ML-r²SCAN predicts that triclinic SrNaP$_3$O$_9$ (space group P-1) has a heat of formation of -2.64 eV per atom.
ML-r²SCAN predicts that CuGa2 on AlGaAs2(001) has an interface energy E$_{int}$ of 0.74 J m⁻².